Values estimated by a neural network for possibly hypothetical materials.

amorphous W74Y17Al9 oxynitride with 18% N by ML-r2SCAN with HSE06's shift (remark: a learned potential made the glass; this method failed a lab check) => estimated Tauc optical gap 3.62 eV
lead zirconium oxide glass (Pb0.62Zr0.38O1.38) by ML-r2SCAN with HSE06's shift (remark: a learned potential made the glass; this method failed a lab check) => estimated Tauc optical gap 2.94 eV